Estimated by a model fitted to DFT

At the ML-predicted DFT-r2SCAN level, Fe migration by the interstitial mechanism in Ge [Fd-3m] (diamond-cubic, charge +2) shows a migration barrier of 0.43 eV.

At the ML-estimated DFT-HSE06 level, a pair made of a substitutional Mg impurity at the Ga site and a substitutional Nb impurity at the Ga site in GaAs shows a binding energy (> 0 is attractive) for Fermi energy at the valence band edge of 0.56 eV.

At the ML-predicted DFT-r2SCAN level, migration of the Ag interstitial in θ-Al2O3 (neutral) shows a migration barrier of 0.18 eV.

According to estimated DFT-r2SCAN, migration of the Fe interstitial in bulk 2H-WSe2 (+1 charge state) has a migration barrier of 0.86 eV.

According to ML-predicted DFT-r2SCAN, migration of the Ge interstitial in ZnTe (+2 charge state) has a migration barrier of 0.89 eV.

According to ML-DFT-HSE06, Fe on Ce's site next to interstitial Be in ceria (CeO2) [Fm-3m] has a binding energy (> 0 is attractive) for Fe_{Ce}⁻² + Be_{i}⁰ ⇌ (Fe_{Ce}-Be_{i})⁻² of 1.4 eV.

At the ML-DFT-HSE06 level, Cl on F's site next to a vacancy of Ca in CaF2 [Fm-3m] shows a binding energy (> 0 is attractive) for neutral defects of 3.74 eV.

According to ML-predicted DFT-HSE06, a pair made of a substitutional Te impurity at the N site and O at an interstitial site in AlN has a binding energy (> 0 is attractive) for Te_{N}⁺² + O_{i}⁰ ⇌ (Te_{N}-O_{i})⁺² of 1.11 eV.

At the ML-predicted DFT-HSE06 level, a pair made of a substitutional Ga impurity at the Ti site and a substitutional Te impurity at the O site in rutile (TiO2) (remark: shallow levels aren't counted) shows a (+1/-1) transition level above the valence band of 1.52 eV.

According to estimated DFT-r2SCAN, migration of the I interstitial in monoclinic HfO2 (+3 charge state) has a migration barrier of 2.22 eV.

According to ML-DFT-HSE06, vacancy-mediated vanadium diffusion on the Si sublattice in 4H-SiC (-2 charge state) has a migration barrier of 3.72 eV.

At the surrogate DFT-r2SCAN level, Hf migration by the interstitial mechanism in ZnS [F-43m] (zinc-blende, charge +4) shows a migration barrier of 1.86 eV.

At the estimated DFT-HSE06 level, migration of the Si interstitial in ZnSe (+4 charge state) shows a migration barrier of 2.01 eV.

At the ML-predicted DFT-HSE06 level, a pair made of a substitutional Ga impurity at the Zr site and the O self-interstitial in baddeleyite (ZrO2) shows a binding energy (> 0 is attractive) for neutral defects of 1.12 eV.

According to estimated DFT-r2SCAN, migration of the Sr_{Ta}–V_{Ta} pair in rock-salt TaC has a migration barrier of 4.58 eV.

According to ML-estimated DFT-HSE06, Mo on Cu's site next to Sc on Cu's site in Cu2O [Pn-3m] has a binding energy (> 0 is attractive) for Mo_{Cu}⁺¹ + Sc_{Cu}⁺¹ ⇌ (Mo_{Cu}-Sc_{Cu})⁺² of -0.18 eV.

At the ML-DFT-HSE06 level, Al on Hf's site next to a vacancy of Zr in HfZrO4 [Pc] (an ordered alloy) shows a binding energy (> 0 is attractive) for Al_{Hf}⁻¹ + V_{Zr}⁻² ⇌ (Al_{Hf}-V_{Zr})⁻³ of 0.52 eV.

According to surrogate DFT-HSE06, a pair made of a substitutional I impurity and a substitutional O impurity in cubic diamond (C) has a binding energy (> 0 is attractive) for I_{C}⁰ + O_{C}⁻¹ ⇌ (I_{C}-O_{C})⁻¹ of 6.38 eV.

According to ML-predicted DFT-r2SCAN, migration of the Y interstitial in tetragonal SrTiO3 (+3 charge state) has a migration barrier of 1.65 eV.

At the ML-DFT-r2SCAN level, migration of the Ba_{Si}–V_{Si} pair in Si (+2 charge state) shows a migration barrier of 2.46 eV.

According to ML-DFT-HSE06, a pair made of a substitutional Cu impurity at the Mo site and a substitutional Hf impurity at the Mo site in molybdenite (MoS2) [P63/mmc, No. 194] has a binding energy (> 0 is attractive) for Cu_{Mo}⁻¹ + Hf_{Mo}⁻¹ ⇌ (Cu_{Mo}-Hf_{Mo})⁻² of 0.39 eV.

According to ML-DFT-HSE06, Br on N's site next to interstitial Ga in wurtzite GaN [P63mc] has a binding energy (> 0 is attractive) for Br_{N}⁰ + Ga_{i}⁺¹ ⇌ (Br_{N}-Ga_{i})⁺¹ of 0.48 eV.

At the surrogate DFT-HSE06 level, a pair made of a substitutional Fe impurity at the W site and a S monovacancy in 2H-WS2 shows a binding energy (> 0 is attractive) for Fe_{W}⁰ + V_{S}⁰ ⇌ (Fe_{W}-V_{S})⁰ of 0.31 eV.

At the estimated DFT-HSE06 level, a pair made of a substitutional N impurity at the O site and Mn at an interstitial site in cubic Y2O3 [Ia-3, No. 206] (remark: shallow levels aren't counted) shows a (-1/-2) double acceptor level above the valence band of 5.41 eV.